Within ML-r2SCAN, Sr6In8CuAg3 (space group C2) is found to have a lowest plasmon of 10.4 eV.
TmCdB2 (space group Pnma) was studied in ML-r2SCAN, where its highest plasma frequency equals 4.56 eV.
Ta2Nb5Ru (space group Pbam) was studied in ML-r2SCAN, where its interband ε2 (0.75 eV) equals 55.
O6SnTa2 (space group Cc) was studied in ML-r2SCAN, where its birefringence equals 0.098.